Predictions of a model fitted to DFT

ZnTa2O6(100) slab (P4_2/nmc, No. 137) by ML-r2SCAN+U+rVV10 => valence band maximum below the vacuum level 7.90 eV
Sc2Ni3Ge4 (Cmce, No. 64) by ML-r²SCAN => direction-averaged coefficient of linear thermal expansion (CLTE) at 300 K 13.2 10⁻⁶/K
Ca10LuGe4N13 (P6_3mc, No. 186) by ML-HSE06 => predicted band-gap energy 2.67 eV
amorphous SiO2/HfO2 with an oxide layer of 75% Al and 25% Te by ML-r²SCAN (remark: a learned potential made the glass; this method failed a lab check; the HfO2 is largely crystalline) => threshold voltage shift ΔVth -0.069 V
amorphous S40Si22Ti38 by ML-r2SCAN+rVV10 (remark: a learned potential made the glass) => formation energy -0.92 eV per atom
1L-ZrS3/Cu(111) interface by ML-r2SCAN+rVV10 with HSE06 band edges (remark: this method failed a lab check) => n-type Schottky barrier 0.15 eV
P2/c GdTaO4(001) covered by Pna2_1 MgGeN2(010) by ML-r2SCAN+rVV10 with HSE06 band edges (remark: 4f levels left out) => VBO (film − the substrate) 0.97 eV
TiSnAs2Pb2O11 (P2/c, No. 13) by ML-r²SCAN => effective mass of electrons 1.54 m0
La6SeO12 (R-3, No. 148) by ML-HSE06 => optical dielectric constant 3.98
C3H4N4O2 (P2_1/c, No. 14) by ML-r²SCAN => optical dielectric constant 2.74
MoYNi4Ge2 (R-3m, No. 166) by ML-r²SCAN => ωp 3.34 eV
amorphous Si0.63Li0.26Y0.11O1.555 by ML-r2SCAN with HSE06's shift (remark: a learned potential made the glass; this method failed a lab check) => predicted Tauc gap 6.69 eV
TaYO4 in contact with 1L-WS2 by ML-r2SCAN with hybrid band edges (remark: a learned potential made the glass; this method failed a lab check) => conduction-edge offset (insulator minus the semiconductor) 1.77 eV
YNbF6 (P312, No. 149) by ML-HSE06 => predicted band-gap energy 2.16 eV
Dy21Ta3S32 (Fmm2, No. 42) by ML-r2SCAN+D4 => K0 80 GPa
monolayer MoS2 on As(0001) by ML-r2SCAN+rVV10 => unrelaxed separation energy per unit area 0.28 J/m²